The numbers that follow are not calculations or measurements: all are machine-learned estimates of what the specified method would give. Some random noise has been added.

As for an interface holding F at a coverage of 0.14 ML between RuAl(110) and ScB2(10-11) (remark: not checked against measurements), the relaxed work of separation (impurity left on the energetically preferred surface) with ML-DFT (r2SCAN) comes out at 2.02 J m⁻².
Turning to the Pd(Ge)-Cd(Ge) associate in diamond-cubic Ge, the ML-hybrid DFT (HSE06) E_bind for neutral pair from neutral constituents (> 0 is attractive) amounts to 0.8 eV.
According to ML-DFT (r2SCAN), the dopant segregation energy for C at an interstitial site placed at the PdGa-on-Si(111) interface (remark: an idealized interface) equals about -2.1 eV.
For Hf on Si's site next to O on Si's site in diamond cubic Si (Fd-3m), we find the ML-hybrid DFT (HSE06) pair binding energy for neutral defects (positive means attraction) to be 2.6 eV.
In this work, the total binding energy (energy released on assembling the neutral cluster from isolated neutral defects) for the S3SbV complex in α-Ge at the ML-hybrid DFT (HSE06) level is 8.0 eV.
This section concerns the La$_{\mathrm{Si}}$–Fe$_{\mathrm{Si}}$ pair in zinc-blende SiGe (an ordered alloy), whose E$_{bind}$ (> 0 is attractive) for neutral pair from neutral constituents in ML-hybrid DFT (HSE06) is 1.04 eV.
For a system consisting of the In_Si–Te_N complex in β-Si3N4 (P63/m, No. 176), the ML-hybrid DFT (HSE06) binding energy E_b for neutral pair from neutral constituents (positive = bound) is 5.01 eV.
Next is the Ru_i–Zr_B complex in h-boron nitride, where ML-hybrid DFT (HSE06) puts the E_b (neutral pair from neutral constituents, positive means attraction) at about 1.51 eV.
Q: What is the ML-DFT (r2SCAN) interfacial segregation energy (energy at the preferred interface site, taking the semiconductor interior as zero) for Ga substituting for Si at the HfSn/SiGe(110) interface (remark: an idealized interface)? A: -1.2 eV.
The short answer is that the ML-hybrid DFT (HSE06) interstitial detachment energy (cost of moving the added interstitial far from the cluster, all species neutral) for diamond-cubic Ge (Fd-3m) containing an extra Ti atom between lattice sites attached to a vacancy decorated with three In on adjacent substitutional sites is 1.52 eV.
ML-hybrid DFT (HSE06) puts the complex binding energy (neutral pair from neutral constituents, positive = bound) for an Ag_i-Pt_Zn pair in zinc-blende SeZn (F-43m) at 0.8 eV.
For Ir(111) bonded to B-terminated TiB2(0001) with an amount of Ti equivalent to 0.22 ML in between (remark: not checked against measurements), the film-substrate work of separation (including relaxation, with the impurity remaining on the surface where it is more stable) at the ML-DFT (r2SCAN) level of theory is 3.0 J m⁻².
What does ML-DFT (r2SCAN) give for the relaxed separation work of Y(0001) on YF3(010) with C at a coverage of 1.40 ML between them (remark: not checked against measurements)? about 0.95 J m⁻².
The ML-hybrid DFT (HSE06) value of the pair binding energy (energy released on pairing) for neutral defects for a nearest-neighbor Ba_N–Pd_i pair in sinoite (Si2N2O) is about 5.3 eV.
For the binding energy (positive if they attract) (between neutral defects) for the Fe-Nb pair (Fe_{Ge}–Nb_{Si}) in zinc-blende Si0.5Ge0.5 (ordered arrangement of the alloy atoms), the ML-hybrid DFT (HSE06) value is 2.4 eV.
The entry for the (Cr_i + Cu_Ge) complex in zinc-blende SiGe (ordered arrangement of the alloy atoms) records the ML-hybrid DFT (HSE06) binding energy (positive if they attract) (between neutral defects) as 1.8 eV.
Note that the ML-r2SCAN+rVV10 work of separation for Hf(0001) on polar orthorhombic hafnia-type ZrO2(210) with 13.8 P atoms per square nanometre where the two meet (remark: this method failed a lab check: a work of adhesion's change between two substrates) is 0.4 J m⁻².
If you need the binding energy E<sub>b</sub> for neutral pair from neutral constituents (positive if bound) for the Li–S complex (Li<sub>i</sub>–S<sub>i</sub>) in 4H-silicon carbide, ML-hybrid DFT (HSE06) gives about 2.4 eV.
